ML-RPBE predicts that Ir3V2O10 (100) (space group P42/mnm, no. 136) has an E_ads(C) from RPBE of 2.95 eV.
ML-RPBE gives TaZnTiAl (111) (space group Pmmm, no. 47) an E_ads(O) from RPBE of -2.29 eV.